Estimated by a model fitted to DFT

hafnon (HfO4Si), defect pair of Zr incorporated on the Hf sublattice and the Na interstitial | estimated hybrid DFT (HSE06) (remark: shallow levels aren't counted) | (−1/0) level relative to the valence band maximum 6.54 eV
CuAu-I ordered In0.5Ga0.5As (space group P-4m2), defect pair of Mn incorporated on the Ga sublattice and Y incorporated on the In sublattice, an ordered alloy | estimated hybrid DFT (HSE06) (remark: shallow levels aren't counted) | (−1/0) level relative to the valence band maximum 0.2 eV
monoclinic HfO2, defect pair of F incorporated on the O sublattice and Li incorporated on the Hf sublattice | ML-estimated hybrid DFT (HSE06) (remark: shallow levels aren't counted) | (0/+1) level relative to the valence band maximum 0.82 eV
A-type La2O3, defect pair of Be incorporated on the La sublattice and Sr incorporated on the La sublattice | ML-hybrid DFT (HSE06) (remark: shallow levels aren't counted) | (−3/−2) level relative to the valence band maximum 5.17 eV
alpha-quartz O2Si (space group P3221), defect pair of C incorporated on the Si sublattice and K incorporated on the Si sublattice | surrogate hybrid DFT (HSE06) (remark: shallow levels aren't counted) | (−1/0) level relative to the valence band maximum 2.03 eV
rutile O2Ti, defect pair of Si incorporated on the O sublattice and the Co interstitial | ML-hybrid DFT (HSE06) (remark: shallow levels aren't counted) | (+3/+5) level relative to the valence band maximum 2.37 eV
4H-CSi, defect pair of Sc incorporated on the Si sublattice and the Li interstitial | surrogate hybrid DFT (HSE06) (remark: shallow levels aren't counted) | (0/+1) level relative to the valence band maximum 0.12 eV
N2OSi2 (space group Cmc21), defect pair of the Na interstitial and the vanadium interstitial | ML-hybrid DFT (HSE06) (remark: shallow levels aren't counted) | (+1/+2) level relative to the valence band maximum 3.28 eV